Machine-learning estimates, not calculations

- HfSiO4 (I41/amd), complex of fluorine replacing an oxygen atom and tungsten at a silicon site: ML-HSE06 pair binding energy (F_O(+1) + W_Si(0) → F_O–W_Si(+1)) 0.55 eV
- SnO2, +2 state of Ba atom at an interstitial site, rutile: ML-estimated HSE06 migration enthalpy 0.88 eV
- β-Ga2O3, Ca_Ga-La_Ga pair: ML-predicted HSE06 pair binding energy at total charge +1 0.36 eV
- crystalline InGaZnO4, with Ga and Zn ordered in rows, first-neighbour pair formed by Mn occupying one In site and an empty In lattice site: ML-estimated HSE06 binding energy in the neutral charge state 0.48 eV
- hexagonal La2O3, nearest-neighbor pair of Se on the O site and a N atom occupying an O site: estimated HSE06 association energy for N_O(+3) + Se_O(+2) → N_O–Se_O(+5) 1.12 eV
- anatase TiO2, interstitial Mn with Ge on the Ti sublattice as its nearest neighbour: ML-HSE06 binding energy (positive if they attract) (Ge_Ti(0) + Mn_i(0) → Ge_Ti–Mn_i(0)) 0.17 eV
- β-Si3N4, Al on Si's site next to Br on N's site: ML-predicted HSE06 (remark: shallow levels aren't counted) transition level above valence band (+1/-1) 3.97 eV
- α-quartz SiO2, H_i defect paired with the Re-on-Si substitution at nearest-neighbour distance: ML-estimated HSE06 binding energy when E_F lies at mid-gap 0.42 eV